# Learned estimates of DFT results for known or invented materials

When InPd (112̄0) (P6₃/mmc) is calculated with ML-DFT-r2SCAN, the vacuum work function is 4.3 eV. We ran ML-r²SCAN+rVV10 on the Mo₂B(101)/Sc₃InN(100) interface (remark: this method failed a lab check) and found that its interfacial work of separation is 3.6 J/m².